Machine-learning estimates, not calculations

Within ML-predicted r2SCAN+rVV10, orthorhombic Ca3GeO(110) on top of monoclinic PbTi3O7(001) is found to have a work of separation (WoS) of 1.8 J/m^2. tetragonal Ta2Ni(110) on top of orthorhombic FeP2(001) was studied in ML-predicted r2SCAN+rVV10 (remark: this method failed a lab check: work of separation), where its work of separation (WoS) equals 5 J/m^2. Within ML-predicted r2SCAN+rVV10, Bi(0001) on GeO2(100) (rutile structure) (remark: this method failed a lab check: a work of adhesion's change between two substrates) is found to have an interfacial cleavage energy of 0.3 J/m^2. Within ML-predicted r2SCAN+rVV10, P63/mmc Mg(10-11) on I4/mmm K2MgH4(001) (remark: this method failed a lab check: work of separation) is found to have a work of separation (WoS) of 0.3 J/m^2. hexagonal ZrNi3(10-10) on top of tetragonal Ag2ZnSnS4(001) was studied in ML-predicted r2SCAN+rVV10 (remark: this method failed a lab check: work of separation), where its work of separation (WoS) equals 2.2 J/m^2. Within ML-predicted r2SCAN+rVV10, cubic MgIn2S4(100) on top of rhombohedral KLaO2(10-14) is found to have a work of separation (WoS) of 0.7 J/m^2. Within ML-predicted r2SCAN+rVV10, Cmcm LaRh(010) on Fm-3m ZrN(100) is found to have a work of separation (WoS) of 1.6 J/m^2. Within ML-predicted r2SCAN+rVV10, cubic Ir2P(100) on top of cubic Si(111) (remark: this method failed a lab check: work of separation) is found to have a work of separation (WoS) of 4.6 J/m^2. Within ML-predicted r2SCAN+rVV10, hexagonal PtSn(10-10) on top of orthorhombic Bi2GeO5(110) (remark: this method failed a lab check: work of separation) is found to have a work of separation (WoS) of 1.3 J/m^2. cubic Ni(100) on top of hexagonal NbSe2(0001) was studied in ML-predicted r2SCAN+rVV10, where its work of separation (WoS) equals 2.1 J/m^2. Within ML-predicted r2SCAN+rVV10, cubic LuS(100) on top of cubic AlAs(100) (remark: this method failed a lab check: work of separation) is found to have a work of separation (WoS) of 1.1 J/m^2. Within ML-predicted r2SCAN+rVV10, Fm-3m ScSb(100) on I41/amd Mo2N(100) is found to have a work of separation (WoS) of 2.3 J/m^2. Within ML-predicted r2SCAN+rVV10, cubic CoGa(110) on top of hexagonal Ru(0001) is found to have a work of separation (WoS) of 4.6 J/m^2. Within ML-predicted r2SCAN+rVV10, Ce(111) on InTaO4(−111) (wolframite structure) (remark: this method failed a lab check: a work of adhesion's change between two substrates) is found to have an interfacial cleavage energy of 2.7 J/m^2. cubic TbHg(100) on top of cubic Al(110) was studied in ML-predicted r2SCAN+rVV10, where its work of separation (WoS) equals 2.5 J/m^2. Cd(0001) on KCl(110) (rock salt structure) was studied in ML-predicted r2SCAN+rVV10 (remark: this method failed a lab check: a work of adhesion's change between two substrates), where its interfacial cleavage energy equals 0.4 J/m^2. cubic AlSb(110) on top of cubic InAs(100) was studied in ML-predicted r2SCAN+rVV10, where its work of separation (WoS) equals 0.9 J/m^2. cubic TiN(100) on top of cubic Nb3Te(100) was studied in ML-predicted r2SCAN+rVV10, where its work of separation (WoS) equals 2 J/m^2. cubic Co(111) on top of cubic KI(100) was studied in ML-predicted r2SCAN+rVV10 (remark: this method failed a lab check: work of separation), where its work of separation (WoS) equals 0.5 J/m^2. orthorhombic BaCO3(001) on top of rhombohedral NiCl2(0001) was studied in ML-predicted r2SCAN+rVV10, where its work of separation (WoS) equals 0.3 J/m^2. cubic Th(100) on top of rhombohedral TlBiS2(01-12) was studied in ML-predicted r2SCAN+rVV10 (remark: this method failed a lab check: work of separation), where its work of separation (WoS) equals 2.4 J/m^2. Within ML-predicted r2SCAN+rVV10, Fm-3m Ag(100) on Fm-3m ErSb(100) is found to have a work of separation (WoS) of 1.4 J/m^2. hexagonal YCu5(11-21) on top of rhombohedral Sb(01-15) was studied in ML-predicted r2SCAN+rVV10, where its work of separation (WoS) equals 2 J/m^2. orthorhombic PbCl2(100) on top of cubic CdTe(100) was studied in ML-predicted r2SCAN+rVV10, where its work of separation (WoS) equals 0.4 J/m^2.